Neural-network predictions for known or invented materials (not simulated directly):

Calculations on single-layer antimonene contacted by Pb(110) with ML-r²SCAN+rVV10 yield an ideal work of separation (unrelaxed) of 0.45 J/m^2.

With ML-HSE06, we obtain for AsV2O7 (C2) an estimated bandgap of 2.45 eV.

With ML-r²SCAN, we obtain for a Nb2Ba3S9(100) slab (P2_1/c) an ionization potential of 5.14 eV.

With ML-r²SCAN, we obtain for Sn2MgY3 (P-4m2) an electron-phonon resistivity at 300 K of 49 μΩ-cm.